an ML model of a dielectric-dependent hybrid + spin-orbit coupling gives La₀.₅Bi₀.₅AlO₃/LaAl₀.₇₅Lu₀.₂₅O₃ on a (001) YGa₀.₂₅Lu₀.₇₅O₃ substrate (remark: this method failed a lab check) a hole barrier from the first layer into the second of -0.04 eV. an ML model of a dielectric-dependent hybrid + spin-orbit coupling predicts that LaScO3/SrSn0.75Ti0.25O3 on SrTiO3(001) (remark: this method failed a lab check) has a hole barrier from the first layer into the second of 0.56 eV. an ML model of a dielectric-dependent hybrid + spin-orbit coupling gives La₀.₅Bi₀.₅InO₃/LaIn₀.₅Lu₀.₅O₃ on a (001) PbSnO₃ substrate (remark: this method failed a lab check) a hole barrier from the first layer into the second of 0.39 eV. an ML model of a dielectric-dependent hybrid + spin-orbit coupling predicts that Ba₀.₅Pb₀.₅TiO₃/LaAl₀.₇₅Lu₀.₂₅O₃ on a (001) SrHfO₃ substrate (remark: this method failed a lab check) has a hole barrier from the first layer into the second of 0.53 eV. an ML model of a dielectric-dependent hybrid + spin-orbit coupling gives Ba₀.₅Ca₀.₅Zr₀.₇₅Hf₀.₂₅O₃/NaTaO₃ on a (001) SrTiO₃ substrate (remark: this method failed a lab check) a hole barrier from the first layer into the second of -0.01 eV. an ML model of a dielectric-dependent hybrid + spin-orbit coupling gives β-Al0.25Ga1.75O3/β-Al1.25In0.25Ga0.5O3 on β-Al0.75Ga1.25O3(010) (remark: this method failed a lab check) a hole barrier from the first layer into the second of 0.16 eV. an ML model of a dielectric-dependent hybrid + spin-orbit coupling predicts that LaGa₀.₇₅Sc₀.₂₅O₃/LaScO₃ on a (001) BaHf₀.₅Ti₀.₅O₃ substrate (remark: this method failed a lab check) has a hole barrier from the first layer into the second of 0.05 eV. an ML model of a dielectric-dependent hybrid + spin-orbit coupling gives β-Al0.5In0.5GaO3/β-Al0.25Ga1.75O3 on β-AlGaO3(010) (remark: this method failed a lab check) a hole barrier from the first layer into the second of 0.27 eV. an ML model of a dielectric-dependent hybrid + spin-orbit coupling gives K₀.₅Na₀.₅TaO₃/CaSnO₃ on a (001) BaZr₀.₅Sn₀.₅O₃ substrate (remark: this method failed a lab check) a hole barrier from the first layer into the second of 0.68 eV. an ML model of a dielectric-dependent hybrid + spin-orbit coupling predicts that PbSnO₃/BaSn₀.₂₅Ti₀.₇₅O₃ on a (001) BaHf₀.₅Sn₀.₅O₃ substrate (remark: this method failed a lab check) has a hole barrier from the first layer into the second of 0.35 eV. an ML model of a dielectric-dependent hybrid + spin-orbit coupling predicts that K₀.₅Na₀.₅Nb₀.₅Sb₀.₅O₃/CaSnO₃ on a (001) La₀.₅Bi₀.₅Al₀.₅Sc₀.₅O₃ substrate (remark: this method failed a lab check) has a hole barrier from the first layer into the second of 0.24 eV. an ML model of a dielectric-dependent hybrid + spin-orbit coupling predicts that PbTiO₃/SrGeO₃ on a (001) GdScO₃ substrate (remark: this method failed a lab check) has a hole barrier from the first layer into the second of 1.00 eV. an ML model of a dielectric-dependent hybrid + spin-orbit coupling gives β-Al1.5Ga0.5O3/β-Ga2O3 on β-Ga2O3(010) (remark: this method failed a lab check) a hole barrier from the first layer into the second of -0.12 eV. an ML model of a dielectric-dependent hybrid + spin-orbit coupling predicts that PbZr₀.₅Ti₀.₅O₃/YScO₃ on a (001) SrSnO₃ substrate (remark: this method failed a lab check) has a hole barrier from the first layer into the second of 0.88 eV. an ML model of a dielectric-dependent hybrid + spin-orbit coupling gives PbHfO₃/Ba₀.₅Pb₀.₅SnO₃ on a (001) PbSnO₃ substrate (remark: this method failed a lab check) a hole barrier from the first layer into the second of 0.86 eV. an ML model of a dielectric-dependent hybrid + spin-orbit coupling gives SrSn₀.₇₅Ti₀.₂₅O₃/CaTiO₃ on a (001) BaTiO₃ substrate (remark: this method failed a lab check) a hole barrier from the first layer into the second of -0.57 eV.